# Learned estimates of DFT results for materials that may not exist (not simulated directly)

We ran ML-r2SCAN on a-Fe83Ni6B11 (at.%) (remark: a learned potential made the glass) and found that its formation energy is 0.07 eV/atom.

When amorphous Fe82Hf18 oxide is calculated with ML-r2SCAN+rVV10 (remark: a learned potential made the glass), the formation energy is -2.43 eV/atom.

When amorphous Si49Ta34Hf17 oxide is calculated with ML-r2SCAN+rVV10 (remark: a learned potential made the glass), the formation energy is -3.08 eV/atom.

When a-Fe69Al12Si19 (at.%) is calculated with ML-r2SCAN (remark: a learned potential made the glass), the formation energy is -0.10 eV/atom.

We ran ML-r2SCAN+rVV10 on amorphous Lu40Ge36Ta24 oxide (remark: a learned potential made the glass) and found that its formation energy is -2.83 eV/atom.

When non-crystalline Ge15As10Se68S7 (at.%) is calculated with ML-r2SCAN+rVV10 (remark: a learned potential made the glass), the formation energy is -0.08 eV/atom.

When a-Co55Fe35La7B3 (at.%) is calculated with ML-r2SCAN (remark: a learned potential made the glass), the formation energy is 0.07 eV/atom.

We ran ML-r2SCAN+rVV10 on non-crystalline Mg14Ga10Sb51S25 (at.%) (remark: a learned potential made the glass) and found that its formation energy is -0.38 eV/atom.

We ran ML-r2SCAN on a-Mo61Ge39 (at.%) (remark: a learned potential made the glass) and found that its formation energy is 0.12 eV/atom.

When a-Zr49Al28Si13B10 (at.%) is calculated with ML-r2SCAN (remark: a learned potential made the glass), the formation energy is -0.42 eV/atom.

When non-crystalline B82H18 (2.136 g/cm3) is calculated with ML-r2SCAN+rVV10 (remark: a learned potential made the glass), the formation energy is 0.16 eV/atom.

When non-crystalline HfO2–La2O3 (98.5 mol% HfO2, 1.5 mol% La2O3) is calculated with ML-r2SCAN+rVV10 (remark: a learned potential made the glass), the formation energy is -3.73 eV/atom.